Machine-learning estimates, not calculations

{"formula": "ZrO2", "case": "Ge_int with charge +4, tetragonal", "xc": "ML-predicted HSE06", "migration enthalpy [eV]": 2.3}
{"formula": "CdTe", "sg": "F-43m", "case": "Pt migration by the interstitial mechanism, zinc-blende, charge +2", "xc": "estimated r2SCAN", "migration energy [eV]": 0.83}
{"formula": "3C-SiC", "case": "interstitial Hf in charge state +2", "xc": "surrogate r2SCAN", "rate-limiting migration barrier [eV]": 1.97}
{"formula": "Al2O3", "sg": "C2/m", "case": "migration of interstitial Sb, θ-phase, charge +1", "xc": "ML-predicted r2SCAN", "rate-limiting migration barrier [eV]": 0.47}